ML-DFT (r2SCAN) predicts that Ta9VS25 (#82) has a Debye temperature of the mean phonon frequency of 459 K.
ML-r²SCAN+rVV10 predicts that ScCuPo5S8 (#12) has a Debye temperature of the mean phonon frequency of 303 K.
ML-DFT (r2SCAN) predicts that Zr3Co5SbAs4 (R-3m) has a Debye temperature of the mean phonon frequency of 365 K.
ML-r²SCAN+U gives MgWF6 (#38) a Debye temperature of the mean phonon frequency of 559 K.
ML-DFT (r2SCAN) predicts that Ca7Ti2Ta4O21 (#166) has a Debye temperature of the mean phonon frequency of 652 K.
ML-r²SCAN+rVV10 predicts that BaAgScTe3 (#63) has a Debye temperature of the mean phonon frequency of 196 K.
ML-r²SCAN+rVV10 gives Ag2Y2TeSe3 (#5) a Debye temperature of the mean phonon frequency of 219 K.
ML-DFT (r2SCAN) predicts that Ba2Fe11Ru3O24 (#1) has a Debye temperature of the mean phonon frequency of 672 K.
ML-r²SCAN+U gives ZnAs3O7 (#2) a Debye temperature of the mean phonon frequency of 726 K.
ML-r²SCAN+rVV10 gives Ba2Zn3TeSe4 (P321) a Debye temperature of the mean phonon frequency of 230 K.
ML-DFT (r2SCAN) predicts that NaSr3RuO6 (#167) has a Debye temperature of the mean phonon frequency of 562 K.
ML-DFT (r2SCAN) predicts that Zr2CoIr3 (#59) has a Debye temperature of the mean phonon frequency of 282 K.
ML-DFT (r2SCAN) predicts that CaGe2AsSe6 (#121) has a Debye temperature of the mean phonon frequency of 266 K.
ML-DFT (r2SCAN) predicts that LuCu2O4 (#88) has a Debye temperature of the mean phonon frequency of 671 K.
ML-r²SCAN+U gives Na2CuFeF7 (#9) a Debye temperature of the mean phonon frequency of 491 K.
ML-DFT (r2SCAN) gives CsNi(CN)2Br (I4/mmm) a Debye temperature of the mean phonon frequency of 796 K.
ML-DFT (r2SCAN) predicts that HgZnP2O7 (#2) has a Debye temperature of the mean phonon frequency of 887 K.
ML-DFT (r2SCAN) predicts that K4Na2MoO6 (#14) has a Debye temperature of the mean phonon frequency of 517 K.
ML-DFT (r2SCAN) gives Mn14VCrGa7C8 (#216) a Debye temperature of the mean phonon frequency of 571 K.
ML-DFT (r2SCAN) gives Ga2VO4(AsO4) (#119) a Debye temperature of the mean phonon frequency of 795 K.
ML-DFT (r2SCAN) gives LiNaF3 (#62) a Debye temperature of the mean phonon frequency of 472 K.
ML-DFT (r2SCAN) predicts that SrNbH7 (P21/m) has a Debye temperature of the mean phonon frequency of 1660 K.
ML-DFT (r2SCAN) gives TaNiCoGa (#216) a Debye temperature of the mean phonon frequency of 326 K.
ML-DFT (r2SCAN) predicts that MgNi4Sn (#47) has a Debye temperature of the mean phonon frequency of 354 K.
ML-DFT (r2SCAN) predicts that CsPrMo2O8 (#49) has a Debye temperature of the mean phonon frequency of 676 K.
ML-DFT (r2SCAN) predicts that ScNbO4 (scandium orthoniobate) (#30) has a Debye temperature of the mean phonon frequency of 731 K.
ML-DFT (r2SCAN) gives Ca2AlSiP (#11) a Debye temperature of the mean phonon frequency of 411 K.
ML-r²SCAN+U gives Y2CrSbO7 (#74) a Debye temperature of the mean phonon frequency of 712 K.
ML-DFT (r2SCAN) gives AcAsO4 (#15) a Debye temperature of the mean phonon frequency of 698 K.
ML-r²SCAN+U gives Fr2NiF4 (#139) a Debye temperature of the mean phonon frequency of 351 K.
ML-DFT (r2SCAN) predicts that Ti3Zn3N (#227) has a Debye temperature of the mean phonon frequency of 468 K.
ML-r²SCAN+rVV10 predicts that chalcopyrite-ordered Ga2SbAs has a Debye temperature of the mean phonon frequency of 314 K.